Rough figures, taken from calculations and perturbed at random

compound  system  theory  binding energy (positive if they attract) (Fermi level at mid-gap) [eV]
baddeleyite-type HfO2  Si occupying one Hf site adjacent to In on the Hf sublattice  approximate HSE06  -0.06